Properties predicted by machine learning for known or invented materials (not first-principles results)

compound	space group	case	method	valence band maximum below the vacuum level [eV]
HgCd2Se2Te	Cmc2_1	(100) facet	ML-r²SCAN	5.7
ScAlCl4	P21/c	(001) surface	ML-r²SCAN	5.4
(WF2)(N2O4)	P-1	(21-1) facet	ML-r²SCAN+rVV10	7.4
Cr2(CN2)3 (chromium carbodiimide)	R-3c	(10-14) facet	ML-r²SCAN	5.8
Cu3Al4V6O24	P-1	(001) surface	ML-r²SCAN+U	7.5
BaAl2Po4	P4/nbm	(100) facet	ML-r²SCAN+rVV10	5.3
Ba7Bi4O	C2/m	(20-1) facet	ML-r²SCAN	2.9
K2MnSi2O7	C2/c	(10-1) surface	ML-r²SCAN+rVV10	5.4
SrZnZrO4	P4_122	(001) facet	ML-r²SCAN	5.0
ScAsTe	Pnma	(100) facet	ML-r²SCAN	4.6
CsOsWO6	Imma	(001) facet	ML-r²SCAN	4.2
SrMo2O7	P1	(001) facet	ML-r²SCAN	8.0
Al2(CO2)3	R-3c	(01-12) facet	ML-r²SCAN+rVV10	7.3
Ga4Co2PdPtO12	Pna2_1	(100) facet	ML-r²SCAN+U	5.9
CaHfAl2O6	Pmn2_1	(111) facet	ML-r²SCAN	6.5
SbAsSeS2	P2_1	(10-1) facet	ML-r²SCAN	5.7
La2Si2O7 (lanthanum disilicate)	P2_1/c	(10-2) facet	ML-r²SCAN	5.0
ZnZrO3 (zinc zirconate)	C2/m	(001) facet	ML-r²SCAN	6.8
bastnäsite-(La) (lanthanum fluorocarbonate)	-	(10-10) facet	ML-r²SCAN	6.2
PtHfS4	P2/m	(001) facet	ML-r²SCAN+rVV10	6.4
Sc7Ga(AsO4)8	C2/m	(010) facet	ML-r²SCAN	7.8
CsZnPO4 (cesium zinc phosphate)	Pna2_1	(010) facet	ML-r²SCAN	5.7
VAsO5 (vanadyl arsenate)	C2/c	(110) facet	ML-r²SCAN	9.2
GdMoO5	P2_1/c	(10-1) facet	ML-r²SCAN	7.1
Na8As2S	C2/m	(100) facet	ML-r²SCAN+rVV10	2.5
Al4GaAs5	I-4	(110) facet	ML-r²SCAN+rVV10	5.6
CsCoMnO4	Pmmn	(010) facet	ML-r²SCAN	2.0
Mg4Se3S	I-42m	(102) facet	ML-r²SCAN	6.4
Zn2V3O8	P63mc	(10-10) surface	ML-r²SCAN	5.3
KLu(CO3)2	C2/c	(010) facet	ML-r²SCAN	6.3
PbMgS	P2_13	(210) facet	ML-r²SCAN	4.5
BaSc2Se4	Pnma	(102) facet	ML-r²SCAN	5.2